ML-r2SCAN predicts that amorphous La77Si12Al11 oxide (remark: a learned potential made the glass) has a formation energy of -3.46 eV per atom. ML-HSE06+SOC predicts that a GeSn (9.375% Sn)/SiGe (71.875% Ge) heterostructure grown on MgSe(110) (remark: this method failed a lab check) has a conduction band step from Ge0.90625Sn0.09375 to Si0.28125Ge0.71875 of 0.09 eV. ML-r2SCAN+D4 gives a (001) slab of Yb2P (space group I-42d) a surface energy of 1.00 J/m². ML-r2SCAN gives a (150) slab of Ca2Pd4Ge3 (space group Cmce) a surface energy of 1.01 J/m².